ML-r²SCAN gives tetragonal AlPd$_{2}$Sb (P4/nmm, tetragonal) a bulk modulus of 102 GPa. ML-r2SCAN+U predicts that PbMnGeO5 (Pbam) has a bulk modulus of 155 GPa. ML-r²SCAN gives monoclinic Ti$_{2}$Hf$_{2}$N$_{3}$ (C2/m, monoclinic) a bulk modulus of 229 GPa. ML-r²SCAN predicts that orthorhombic ZrSiGa$_{2}$As$_{2}$ (Pbam, orthorhombic) has a bulk modulus of 86 GPa. ML-r²SCAN gives tetragonal Al$_{3}$GaAg$_{4}$La$_{2}$ (P$\bar{4}$m2, tetragonal) a bulk modulus of 82 GPa. ML-r2SCAN+rVV10 predicts that triclinic W$_{2}$Na$_{2}$O$_{7}$ (P$\bar{1}$, triclinic) has a bulk modulus of 54 GPa. ML-r²SCAN gives tetragonal ZnCdMg$_{30}$O$_{32}$ (P4/mmm, tetragonal) a bulk modulus of 169 GPa. ML-r²SCAN gives monoclinic VTaYbCsO$_{7}$ (P2$_{1}$/c, monoclinic) a bulk modulus of 60 GPa.